Machine-learning estimates (not first-principles results)

With ML-r2SCAN, we obtain for orthorhombic W4B [Imm2, #44] a hyperbolic spectral bandwidth Δ(ħω) of 0.000 eV.
Calculations on CsTa2AsS8 [P-3] with ML-r2SCAN yield an estimated lowest direct bandgap of 1.31 eV.
Calculations on Zn2AsN3 [Imm2] with ML-r2SCAN yield an electron effective mass along c of 0.203 m0.
With ML-r2SCAN, we obtain for tetragonal AuV2CrRh4Sb4 [P-42m, #111] a highest magnetic moment on any atom of 3.11 Bohr magnetons.
With ML-r²SCAN + spin-orbit coupling, we obtain for La3NTe3 [Pnma] a hole-band spin splitting of 0.00 meV.
With ML-r²SCAN+rVV10, we obtain for melt-quenched amorphous zinc silicon aluminum oxide (Zn0.63Si0.25Al0.12O1.31) (remark: a learned potential made the glass) an average nearest-neighbor bond length of 1.875 Å.
With ML-r²SCAN+rVV10 shifted to the HSE06 gap, we obtain for tetragonal RbNa2AsS4 [I-42m, #121] a real part of the refractive index at 589 nm with the electric field perpendicular to c of 2.06.
Calculations on AgCaCoF6 [C2/c] with ML-r²SCAN+U shifted to the HSE06 gap yield an optical anisotropy Δn in the long-wavelength limit of 0.105.
With ML-r2SCAN, we obtain for triclinic Zr6Pd5Zn [P-1, #2] a second-order elastic constant C13 of 109 GPa.
With ML-r2SCAN, we obtain for trigonal Sc2WB6 [P-31m, #162] a second-order elastic constant C33 of 447 GPa.
Calculations on CaRh2Si2 [I4/mmm] with ML-r2SCAN yield a F_vib(298 K) of 9 meV atom⁻¹.
Calculations on monoclinic Al5Cd2As3S17 [P2_1, #4] (T = 300 K) with ML-r²SCAN+rVV10 yield a phonon frequency below which 50% of the heat is carried of 26.7 cm^-1.
With ML-r²SCAN+U and HSE06, we obtain for cubic C5GaS8 [F-43m, #216] a strongest infrared line wavenumber of 954 cm^-1.
With ML-r2SCAN, we obtain for BaCd2P2 [P-3m1] an effective LO phonon energy ħω_LO of 32.4 meV.
With ML-r2SCAN, we obtain for Zn2Au8Si [Cmmm] a minimum plasma frequency of 5.65 eV.
With ML-r²SCAN+rVV10 with HSE06 band edges, we obtain for cubic InTe(100)/triclinic HfZrO4(101) [baddeleyite (-101)] (remark: this method failed a lab check) a p-type Schottky barrier height of 3.60 eV.
With ML-HSE06 + spin-orbit coupling, we obtain for In0.8125Ga0.1875As/In0.125Al0.1875Ga0.6875As grown on GaAs(001) an estimated band gap of In0.8125Ga0.1875As of 0.445 eV.
With ML-r²SCAN+rVV10, we obtain for trigonal Hg2SeIBr [P-3m1, #164] an estimated lowest direct bandgap of 1.65 eV.
Calculations on interstitial Ge in Mg2Ti(CN2)N2 [R-3m] with ML-r²SCAN+rVV10, against HSE06's band edges yield an energy separation between the deepest defect level and the nearest band edge of 0.80 eV.
With ML-r²SCAN+rVV10 with HSE06 band edges, we obtain for Pmmn Cu3Sn(100) on Pm-3m BaZrO3(100), fit 2 (remark: this method failed a lab check) a p-type Schottky barrier height of 3.18 eV.
Calculations on K3Ac4NbSe10 [P21/c] with ML-r²SCAN+rVV10 and r²SCAN yield a polaron mass for electrons of 2.66 m0.
Calculations on the (111) surface plane of triclinic CaH12C5S5N2O6 [P-1, #2] with ML-r²SCAN+rVV10 yield an energy of occupied surface states above the valence band maximum of 0.194 eV.
With ML-r2SCAN, we obtain for trigonal Nb6ZnGa2Pt7 [P31m, #157] a cohesive energy of 6.03 eV per atom.
With ML-r2SCAN, we obtain for trigonal V2Mn5Ir2Al3 [P-3m1, #164] a highest magnetic moment on any atom of 3.63 Bohr magnetons.
With ML-r²SCAN+U, we obtain for tetragonal BaCaCoO4 [I-4, #82] a separation of the two highest valence bands in the VBM spin channel of 0.017 eV.
With ML-r2SCAN, we obtain for orthorhombic Zr4GeN2 [Cmcm, #63] a bulk modulus under hydrostatic loading of 184 GPa.
With ML-r2SCAN, we obtain for hexagonal Rh3InGe2 [P6_3/mmc, #194] a second-order elastic constant C12 of 147 GPa.
Calculations on ScCoIn [P-62m] with ML-r2SCAN yield a reflectivity (550 nm) of 54.1 %.
Calculations on orthorhombic NAuOTe [Cmme, #67] with ML-r2SCAN yield a formation enthalpy with spin-orbit coupling of -0.03 eV per atom.
Calculations on LiCrO(AsO4) [C2/c] with ML-r2SCAN yield a DOS(E_F) of 0.123 per eV per atom.
Calculations on Sc3Si6N11 [P4bm] with ML-r2SCAN yield an electron mass m* in the basal (ab) plane of 3.4 m0.
With ML-r²SCAN+U shifted to the HSE06 gap, we obtain for NaAcCo2F8 [Cmmm] a refractive index at 589 nm of 1.49.